Machine-learning estimates, not calculations

Si on N's site next to interstitial Cr in beta-Si3N4 was studied in ML-predicted HSE06 (remark: shallow levels aren't counted), where its transition level above valence band (-1/-2) equals 5.56 eV.